{"formula": "InZnAgTe₃", "sg": "Cc", "xc": "ML-HSE", "estimated bandgap energy [eV]": 1.2}
{"formula": "non-crystalline 48.1La₂O₃·51.9HfO₂", "xc": "ML-r²SCAN", "remark": "a learned potential made the glass", "static k value": 24}
{"formula": "Sr(111) on SiO2(111) (α-cristobalite structure)", "xc": "ML-r²SCAN+rVV10 with HSE06 band edges", "φ_Bn [eV]": 2.7}
{"formula": "CdS0.375Se0.5625Te0.0625/In0.625Al0.375As on InAs(110)", "xc": "ML-HSE06 + spin-orbit coupling", "remark": "this method failed a lab check", "CBM of In₀.₆₂₅Al₀.₃₇₅As relative to CdS₀.₃₇₅Se₀.₅₆₂₅Te₀.₀₆₂₅ [eV]": 0.1}
{"formula": "LiGaSnTe4", "sg": "I-4", "xc": "ML-HSE", "estimated bandgap energy [eV]": 1.5}
{"formula": "Os3Zr on amorphous ZrO2", "xc": "ML-r²SCAN", "remark": "a learned potential made the glass", "unrelaxed work of separation [J/m2]": 3.5}
{"formula": "amorphous SiO₂/HfO₂ with a mixed-oxide dipole layer (50% Bi, 50% Sr)", "xc": "ML-r²SCAN", "remark": "a learned potential made the glass; this method failed a lab check; the HfO2 is largely crystalline", "ΔVt [V]": -1.04}
{"formula": "ZnGa2SiAs4", "sg": "I-42m", "case": "Sn on Ga's site", "xc": "ML-HSE", "remark": "further charges may be stable", "(+/0) CTL above the VBM [eV]": 1.7}
{"formula": "non-crystalline Ga₄Si₆Sb₂₇Te₁₆Se₄₇", "xc": "ML-HSE", "remark": "a learned potential made the glass", "estimated energy gap excluding band tails [eV]": 1.8}
{"formula": "Pd₅In₃ in contact with AlGaSb₂(110)", "xc": "ML-r²SCAN", "energy per unit interface area [J/m2]": 0.3}
{"formula": "In0.5625Al0.4375As/In0.8125Al0.1875P on InAs(110)", "xc": "ML-HSE06 + spin-orbit coupling", "remark": "this method failed a lab check", "VBM of In₀.₅₆₂₅Al₀.₄₃₇₅As relative to In₀.₈₁₂₅Al₀.₁₈₇₅P [eV]": 0.2}
{"formula": "amorphous Ta57Ni43 oxide", "xc": "ML-r²SCAN with HSE06's shift", "remark": "a learned potential made the glass; this method failed a lab check", "estimated Tauc optical gap [eV]": 4.5}
{"formula": "MgEr on InAlP2(001)", "xc": "ML-r²SCAN with HSE06 band edges", "remark": "this method failed a lab check; 4f levels left out", "φ_Bn [eV]": 0.8}
{"formula": "P63/mmc LaSeF(0001) on Fm-3m Zn2Ge(111)", "xc": "ML-r²SCAN+rVV10 with HSE06 band edges", "VBM of LaSeF relative to Zn₂Ge [eV]": -1.6}
{"formula": "non-crystalline 43Al₂O₃·22.3Nb₂O₅·34.7HfO₂", "xc": "ML-r²SCAN+rVV10", "remark": "a learned potential made the glass", "mass density ρ_m [g cm⁻³]": 5.2}
{"formula": "V₃Ge(201) surface", "sg": "P4₂/n", "xc": "ML-r²SCAN", "workfunction [eV]": 4.1}
{"formula": "Pm-3m TbHg(110) on P2/c YTaO4(001)", "xc": "ML-r²SCAN+rVV10 with HSE06 band edges", "remark": "this method failed a lab check; 4f levels left out", "φ_Bn [eV]": 0.8}
{"formula": "PtAlGeIrTe₂", "sg": "P2₁/c", "xc": "ML-GW (G0W0 from HSE06)", "estimated bandgap energy [eV]": 0.8}
{"formula": "Na2Se", "sg": "Fm-3m", "xc": "ML-HSE", "ε_inf": 3.5}
{"formula": "amorphous Si85La15 oxide", "xc": "ML-r²SCAN", "remark": "a learned potential made the glass", "E_form [eV atom⁻¹]": -3.0}
{"formula": "AlIrSr₂", "sg": "P2₁/m", "xc": "ML-r²SCAN", "plasma frequency [eV]": 3.0}
{"formula": "V(110) in contact with rock salt-type HfC(110)", "xc": "ML-r²SCAN+rVV10", "remark": "this method failed a lab check", "work of separation (WoS) [J/m2]": 5.4}
{"formula": "Ir₃MoZr₄(101̄2) surface", "sg": "P3m1", "xc": "ML-RPBE", "ΔE_N (RPBE) [eV]": -1.9}
{"formula": "PtGeSb", "sg": "P2/m", "case": "neutral Ge vacancy, Ge-rich", "xc": "ML-r²SCAN", "formation energy [eV]": 1.8}
{"formula": "GaMn₂ThC", "sg": "Cmcm", "xc": "ML-r²SCAN", "estimated bandgap energy [eV]": 0.0}
{"formula": "BiAl₂Sb", "sg": "I4mm", "case": "temperature: 300", "xc": "ML-r²SCAN+rVV10", "average lattice thermal conductivity κ_L at 300 K without isotope scattering (Boltzmann transport equation, r2SCAN) [W/(m·K)]": 16}
{"formula": "W₄ScNb", "sg": "F4̄3m", "xc": "ML-r²SCAN", "G [GPa]": 97}
{"formula": "Al(001) on ScB2(10−11) (aluminium diboride structure)", "xc": "ML-r²SCAN+rVV10", "remark": "this method failed a lab check", "work of separation (WoS) [J/m2]": 2.5}
{"formula": "junction between AlₓGa₁₋ₓSb (x = 0.1875) and MgTe (substrate: Hg₀.₆₈₇₅Cd₀.₃₁₂₅Se(001))", "xc": "ML-HSE06 + spin-orbit coupling", "remark": "this method failed a lab check", "VBM of Al₀.₁₈₇₅Ga₀.₈₁₂₅Sb relative to MgTe [eV]": 1.4}
{"formula": "spinel mercury thiochromite", "case": "hydrogen interstitial defect", "xc": "an ML model of the study of a defect (r²SCAN, against HSE06's band edges)", "remark": "further charges may be stable", "ΔH_f of the defect at E_F = E_VBM + E_g/2 in its most favorable growth limit [eV]": 1.2}
{"formula": "amorphous SiO₂/HfO₂ stack with an oxide layer whose cations are 50% lithium and 50% zirconium at a combined areal density of 10.9×10¹⁴ cm⁻²", "xc": "ML-r²SCAN", "remark": "a learned potential made the glass; this method failed a lab check; the HfO2 is largely crystalline", "ΔVt [V]": -0.56}
{"formula": "MgGe₂Se₃O₂", "sg": "Imm2", "case": "selenium vacancy", "xc": "ML-r²SCAN+rVV10 with HSE06 band edges", "remark": "further charges may be stable", "(0/-) CTL above the VBM [eV]": 1.5}